Estimated by a model fitted to DFT

Task: estimate the ML-predicted DFT-r2SCAN result for vanadium diffusing interstitially in anatase TiO2 [I41/amd, no. 141] (q=+2).
Answer: migration barrier 1.19 eV

Task: estimate the estimated DFT-HSE06 result for interstitial Be next to interstitial Li in α-quartz SiO2 [P3221] (remark: shallow levels aren't counted).
Answer: (3+/+) thermodynamic transition level above the valence band edge 3.76 eV

Task: estimate the ML-predicted DFT-HSE06 result for the vacancy-hydrogen pair (V_{O}–H_{i}) in orthorhombic Si2N2O [Cmc21, no. 36].
Answer: binding energy (energy released on pairing) for neutral defects 1.76 eV

Q: What does surrogate DFT-HSE06 give for the germanium-yttrium pair (Ge_{Ga}–Y_{Ga}) in gallium nitride GaN?
A: The binding energy (energy released on pairing) for E_F at the VBM is 0.06 eV.

Q: What does ML-estimated DFT-r2SCAN give for vacancy-mediated iron diffusion on the germanium sublattice in rutile GeO2 [P42/mnm, no. 136] (q=-5)?
A: The migration barrier is 2.51 eV.

Q: What does ML-estimated DFT-r2SCAN give for Sr migration by the vacancy mechanism in Al2O3 [R-3c] (corundum, on Al's site, paired with a vacancy of Al, charge -4)?
A: The migration barrier is 2.68 eV.

Task: estimate the ML-predicted DFT-HSE06 result for the calcium-nitrogen pair (Ca_{La}–N_{O}) in rhombohedral AlLaO3 (remark: shallow levels aren't counted).
Answer: (-/2-) thermodynamic transition level below the conduction band edge 3.12 eV

Task: estimate the ML-estimated DFT-HSE06 result for the tellurium-titanium pair (Te_{Si}–Ti_{Si}) in Si (remark: shallow levels aren't counted).
Answer: (2+/+) thermodynamic transition level below the conduction band edge 0.48 eV